Surrogate-model predictions for materials that may not exist

1. Sr5PdSe5O4 (P21): ML-DFT-HSE06 electronic permittivity 5.37
2. InTl3(GaO3)4 (R32): ML-DFT-r2SCAN electronic permittivity 5.38
3. orthorhombic BeAs2 (beryllium arsenide) (#33): ML-DFT-r2SCAN electronic permittivity by r2SCAN 10.3
4. Fe2V2O7 (C2/m): ML-DFT-HSE06 electronic permittivity 5.49
5. monoclinic CaMg4CdSb2N2 (#15): ML-DFT-HSE06 electronic permittivity 9.6
6. trigonal KNaAg2Se2 (potassium sodium silver selenide) (#164): ML-DFT-HSE06 electronic permittivity 6.17
7. GaRhO3 (R3m): ML-DFT-r2SCAN electronic permittivity by r2SCAN 6.18
8. monoclinic BaCa4Nb12ReF40 (#15): ML-DFT-r2SCAN electronic permittivity by r2SCAN 2.98
9. Ba3MoO6 (R-3): ML-r²SCANh electronic permittivity 3.93
10. monoclinic NbGaSe2O2 (#10): ML-HSE06, on the structure from r²SCAN+U electronic permittivity 6.86
11. triclinic CrTiF6 (chromium titanium fluoride) (#2): ML-r²SCAN+U and HSE06 electronic permittivity 2.47
12. triclinic Ca4Y4Tm3P5O22 (#2): ML-DFT-r2SCAN electronic permittivity by r2SCAN 3.75
13. Cu2SrSiSeS3 (C2/m): ML-DFT-r2SCAN electronic permittivity 6.24
14. tetragonal zinc tantalate (ZnTa2O6) (#127): ML-DFT-HSE06 electronic permittivity 4.76
15. orthorhombic BaSrScAgTe4 (#62): ML-DFT-HSE06 electronic permittivity 7.56
16. triclinic VPdF6 (vanadium palladium fluoride) (#2): ML-DFT-HSE06 electronic permittivity 3.13